Rough figures, taken from calculations and perturbed at random

Calculations on a substitutional C impurity at the N site neighboring a substitutional Cd impurity at the Ga site in α-GaN with approximate HSE06 yield an Eb (positive if bound) for (C_N–Cd_Ga)^{1-} formed from C_N^{0} + Cd_Ga^{1-} of 0.75 eV.
With approximate HSE06, we obtain for a substitutional Cl impurity at the Te site neighboring an interstitial H atom in cubic ZnTe (remark: the host may rearrange around Cl_Te(-1)) an Eb (positive if bound) for n-type limit, EF = Ec of 0.68 eV.
With approximate HSE06, we obtain for Lu on Hf's site next to W on Hf's site in monoclinic HfO2 [P21/c] a (1+/0) donor level above the valence band of 2.79 eV.
With approximate HSE06, we obtain for a substitutional La impurity at the Ca site neighboring a substitutional La impurity at the Ca site in alpha-CaF2 (remark: the host may rearrange around La_Ca–La_Ca(-1); the host may rearrange around La_Ca–La_Ca(-2)) a (1−/2−) double acceptor level below the conduction band of 0.1 eV.
With approximate HSE06, we obtain for P on C's site next to S on C's site in 4H-SiC [P63mc] an Eb (positive if bound) for neutral defects of 0.27 eV.
With approximate HSE06, we obtain for a substitutional Mg impurity at the Ga site neighboring a substitutional Mg impurity at the Ga site in zinc blende GaP an Eb (positive if bound) for (Mg_Ga–Mg_Ga)^{1-} formed from Mg_Ga^{1-} + Mg_Ga^{1-} + h⁺ of -0.11 eV.
With approximate HSE06, we obtain for a substitutional Ge impurity at the Zr site neighboring a substitutional Ta impurity at the Zr site in baddeleyite (ZrO2) (remark: some electrons of Ge_Zr–Ta_Zr(-2) may be the host's own) a (1−/2−) double acceptor level above the valence band of 5.12 eV.
Calculations on Cd-vacancy-assisted migration of Cd-site Cu in zinc blende CdTe (-2 charge state, unpaired electrons: 1) with approximate r2SCAN yield a 3D migration energy barrier Em of 1.18 eV.